Values estimated by a neural network for real and hypothetical materials

ML-r2SCAN+rVV10 run on Cu(111)–single-layer PdS2 interface finished: rigid work of separation = 1.29 J/m^2
ML-r2SCAN+rVV10 run on amorphous 69.1HfO2·23.5Ga2O3·7.4SiO2 (remark: a learned potential made the glass) finished: mass density (ρ) = 7.56 g/cc
ML-r2SCAN+U+rVV10 run on Cl4CoZn in Cm finished: hole effective mass = 4.4 m₀
ML-r²SCAN run on MgO8Sn2Sr3 in C2/c, (310) surface plane finished: specific surface energy = 1.13 J/m^2
ML-r2SCAN+rVV10 run on CaTi2GeCl12 in Pmm2 finished: electron band mass = 8.7 m₀
ML-HSE run on KNpO8V2 in C2/m, (131) surface plane, from the bulk band edges finished: ionization energy = 7.93 eV
ML-r2SCANh run on CaMo2O4 in I-4m2 finished: heat of formation = -2.25 eV per atom
an ML model of a dielectric-dependent hybrid + spin-orbit coupling run on BaTiO3/Ba0.5Pb0.5ZrO3 heterostructure, strained to SrSnO3 (001) (remark: this method failed a lab check) finished: band offset CBM(second layer) − CBM(first layer) = 1.28 eV